Approximate values from a learned model

| formula | symmetry | theory | result |
|---|---|---|---|
| Li2BaPtV2O8 | P-3 | ML-HSE | high-frequency dielectric constant 3.93 |
| Ni<sub>4</sub>SrO<sub>5</sub> | P3m1, #156 | ML-r²SCAN | high-frequency dielectric constant ε<sub>∞</sub> (r2SCAN) 5.44 |
| SnNiO<sub>3</sub> | R-3, #148 | ML-HSE | high-frequency dielectric constant 4.19 |
| Cr<sub>2</sub>NaKP<sub>2</sub>O<sub>8</sub>F<sub>2</sub> | P-1, #2 | ML-HSE06, on the structure from r2SCAN+rVV10 | HSE06 electronic dielectric constant 2.74 |